Estimated by a model fitted to DFT

With ML-r²SCAN+rVV10, we obtain for TiW(110) [bcc (110)] deposited on TiIr3(110) a work of separation (WoS) of 5.77 J m-2.
Calculations on Sr2Nb5O9(001) deposited on AgIn5Se8(001) with ML-r²SCAN+rVV10 (remark: this method failed a lab check: work of separation) yield a work of separation (WoS) of 1.06 J m-2.